## LaRh₂/AlSb(110)
ML-r2SCAN with HSE06 band edges results
remark: this method failed a lab check
electron barrier: 0.87 eV

## CuTe/GaN(10-10)
ML-r2SCAN with HSE06 band edges results
remark: this method failed a lab check
electron barrier: 1.34 eV

## TiIr3 on H-terminated diamond(111)
ML-r2SCAN with HSE06 band edges results
remark: this method failed a lab check
electron barrier: 4.67 eV

## LaPt₅/ZnSe(001)
ML-r2SCAN with HSE06 band edges results
remark: this method failed a lab check
electron barrier: 1.15 eV

## Au₃Cu/6H-SiC(0001)
ML-r2SCAN with HSE06 band edges results
remark: this method failed a lab check
electron barrier: 1.38 eV

## TaRu/AlGaSb₂(001)
ML-r2SCAN with HSE06 band edges results
remark: this method failed a lab check
electron barrier: 0.50 eV

## NbS on α-Ga2O3(0001)
ML-r2SCAN with HSE06 band edges results
remark: this method failed a lab check
electron barrier: 1.12 eV

## LaZn/Ge(110)
ML-r2SCAN with HSE06 band edges results
remark: this method failed a lab check
electron barrier: 0.60 eV

## TiGe2 on GaN(000-1)
ML-r2SCAN with HSE06 band edges results
remark: this method failed a lab check
electron barrier: 0.79 eV

## YNi/N-terminated diamond(111)
ML-r2SCAN with HSE06 band edges results
remark: this method failed a lab check
electron barrier: 1.30 eV

## PdCoO₂/O-terminated diamond(110)
ML-r2SCAN with HSE06 band edges results
remark: this method failed a lab check
electron barrier: 3.41 eV

## RhSi/diamond(001)
ML-r2SCAN with HSE06 band edges results
remark: this method failed a lab check
electron barrier: 4.64 eV

## Hf₃Rh₅/6H-SiC(0001)
ML-r2SCAN with HSE06 band edges results
remark: this method failed a lab check
electron barrier: 1.18 eV

## Nb₃Te/ZnO(10-10)
ML-r2SCAN with HSE06 band edges results
remark: this method failed a lab check
electron barrier: -0.11 eV

## LaIr₂/Ga₂AsSb(001)
ML-r2SCAN with HSE06 band edges results
remark: this method failed a lab check
electron barrier: -0.07 eV

## Nb₆C₅/4H-SiC(0001)
ML-r2SCAN with HSE06 band edges results
remark: this method failed a lab check
electron barrier: 0.47 eV

## Hf₂Ga₃/AlSb(001)
ML-r2SCAN with HSE06 band edges results
remark: this method failed a lab check
electron barrier: 0.97 eV

## Ir2P on ZnO(000-1)
ML-r2SCAN with HSE06 band edges results
remark: this method failed a lab check
electron barrier: 0.26 eV

## Yb3Ge5 on diamond(111)
ML-r2SCAN with HSE06 band edges results
remark: this method failed a lab check
electron barrier: 4.17 eV

## Mo3Ga on O-terminated diamond(001)
ML-r2SCAN with HSE06 band edges results
remark: this method failed a lab check
electron barrier: 3.14 eV

## WN/ZnO(0001)
ML-r2SCAN with HSE06 band edges results
remark: this method failed a lab check
electron barrier: -0.57 eV

## Er₅Si₃/Si(110), with Ba segregated at the interface
ML-r2SCAN with HSE06 band edges results
remark: this method failed a lab check; 4f levels left out
electron barrier: 0.41 eV

## ScPd on GaN(000-1)
ML-r2SCAN with HSE06 band edges results
remark: this method failed a lab check
electron barrier: 0.51 eV

## HfN/InAs(001)
ML-r2SCAN with HSE06 band edges results
remark: this method failed a lab check
electron barrier: -0.41 eV

## La₅Si₃/GaAs(001)
ML-r2SCAN with HSE06 band edges results
remark: this method failed a lab check
electron barrier: 0.29 eV

## NiAl/Ge(001)
ML-r2SCAN with HSE06 band edges results
remark: this method failed a lab check
electron barrier: 0.52 eV

## PtBi on Si(111)
ML-r2SCAN with HSE06 band edges results
remark: this method failed a lab check
electron barrier: 0.70 eV

## LaPd3 on BP(001)
ML-r2SCAN with HSE06 band edges results
remark: this method failed a lab check
electron barrier: 1.20 eV

## TaGe₂/Ge(001)
ML-r2SCAN with HSE06 band edges results
remark: this method failed a lab check
electron barrier: 0.62 eV

## Ti₃Cu₄/Ge(111)
ML-r2SCAN with HSE06 band edges results
remark: this method failed a lab check
electron barrier: 0.48 eV

## YCu₂/BP(110)
ML-r2SCAN with HSE06 band edges results
remark: this method failed a lab check
electron barrier: 1.34 eV

## MgIn/H-terminated diamond(110)
ML-r2SCAN with HSE06 band edges results
remark: this method failed a lab check
electron barrier: 4.91 eV